Output of a DFT surrogate for known or invented materials.

We ran an ML model of a dielectric-dependent hybrid+SOC on AgTaO$_{3}$/KTaO$_{3}$, strained to BaTiO$_{3}$ (001) (remark: this method failed a lab check) and found that its electron barrier from the first layer into the second is -0.1 eV.
When PbZrO3/SrHfO3 on BaSnO3(001) is calculated with an ML model of a dielectric-dependent hybrid+SOC (remark: this method failed a lab check), the electron barrier from the first layer into the second is 1.7 eV.